Surrogate-model predictions

Calculations on the F_i-V_In associate in zinc blende indium phosphide with ML-hybrid DFT (HSE06) yield an E_bind for V_In^{×} + F_i^{×} → (V_In–F_i)^{×} (> 0 is attractive) of 1.53 eV.